Learned estimates of DFT results for possibly hypothetical materials

| formula | space group | case | method | lattice part of the thermal conductivity along c [W m⁻¹ K⁻¹] |
|---|---|---|---|---|
| Ga2SbAs | I-42d | at 300 K | ML-r2SCAN | 22.0 |
| Mg2V3CuH8F4 | Cmcm | at 300 K | ML-r2SCAN+U | 5.0 |
| GdAgO2 | R-3m | at 300 K | ML-r2SCAN | 13.7 |
| K2AgP | Cmcm | at 300 K | ML-r2SCAN+rVV10 | 2.20 |
| Ba15Ca9Bi6As2N8 | P21/m | at 300 K | ML-r2SCAN+rVV10 | 0.77 |
| lanarkite-type Pb2O(SeO4) | - | at 300 K | ML-r2SCAN | 0.84 |
| LaZnPO | R-3m | at 300 K | ML-r2SCAN | 6.5 |
| SrRhF5 | P212121 | at 300 K | ML-r2SCAN | 1.03 |
| K2La2MgSnO6 | Pnma | at 300 K | ML-r2SCAN | 1.65 |
| CuMnGaO3 | P3m1 | at 300 K | ML-r2SCAN+U | 14.3 |
| Sr2AcCu2GaO7 | Ima2 | at 300 K | ML-r2SCAN | 4.0 |
| K2NaAsO4 | P31m | at 300 K | ML-r2SCAN | 0.94 |
| CsNaCdTe2 | Cccm | at 300 K | ML-r2SCAN+rVV10 | 0.79 |
| LiScSnS4 | Imma | at 300 K | ML-r2SCAN | 4.9 |
| YAgO2 | R-3m | at 300 K | ML-r2SCAN | 18.0 |
| Eu2CeO5 | Pnma | at 300 K | ML-r2SCAN | 3.9 |
| Ca2PdF6 | P42/mnm | at 300 K | ML-r2SCAN | 4.1 |
| VAsAu2O8 | I-4 | at 300 K | ML-r2SCAN | 4.0 |
| MgZn2Se3 | I-4m2 | at 300 K | ML-r2SCAN | 11.4 |
| SrMo2O6 | P21/m | at 300 K | ML-r2SCAN | 3.19 |
| Ti3HfO8 | P2 | at 300 K | ML-r2SCAN | 4.6 |
| BaTe2 | C2/c | at 300 K | ML-r2SCAN+rVV10 | 1.23 |
| B7GaO12 | C2/c | at 300 K | ML-r2SCAN | 8.1 |
| ZnCuO2 | P4/mmm | at 300 K | ML-r2SCAN | 9.7 |
| Rb4ZnAs2 | R-3m | at 300 K | ML-r2SCAN+rVV10 | 0.78 |
| Rb4BeAs2 | R-3m | at 300 K | ML-r2SCAN+rVV10 | 0.74 |
| Ba3YGa2As3F18 | I4mm | at 300 K | ML-r2SCAN+U | 0.63 |
| RhTeF | C2/m | at 300 K | ML-r2SCAN+rVV10 | 10.0 |
| Ba6Y2TeO11 | R-3 | at 300 K | ML-r2SCAN | 1.36 |
| BeSiAg2O4 | R-3m | at 300 K | ML-r2SCAN | 4.9 |
| LuCrTeSe6 | P-31c | at 300 K | ML-r2SCAN+U | 2.16 |
| K5Pr4Te4O16H | I-4 | at 300 K | ML-r2SCAN | 1.11 |